Machine-learning estimates, not calculations

Crystal, Method, Remark, Work of separation [J m⁻²]
ZnTe(110)/GeSe(001) stack, estimated r2SCAN+rVV10, -, 0.29
ZrGe2(010)/BaAg5(10-10) stack, estimated r2SCAN+rVV10, -, 1.76
I4/mmm Ca4As2O(001) on P42/mnm NiF2(110), estimated r2SCAN+rVV10, -, 0.78
Nb3B4(001)/Nb3Se4(10-10) stack, estimated r2SCAN+rVV10, -, 2.35
P63/mmc Ti3AlC2(0001) on I4/m Ti5Se4(110), estimated r2SCAN+rVV10, -, 2.43
Fm-3m CdF2(111) on I4/mmm OsAl2(001), estimated r2SCAN+rVV10, -, 1.94
Ta(110)/BaWO4(101) stack, estimated r2SCAN+rVV10, this method failed a lab check: work of separation, 0.84
Fm-3m Li3Sb(100) on Cmcm CaSO4(010), estimated r2SCAN+rVV10, -, 0.61
NdZn(111)/GaSb(111)A stack, estimated r2SCAN+rVV10, this method failed a lab check: work of separation, 2.14
Pd(111) on a NaTaO3(120) substrate, estimated r2SCAN+rVV10, this method failed a lab check: a work of adhesion's change between two substrates, 0.83
ZnSe(110)/TlBiS2(10-14) stack, estimated r2SCAN+rVV10, -, 0.64
Si(110)/Na3Sb(0001) stack, estimated r2SCAN+rVV10, -, 0.74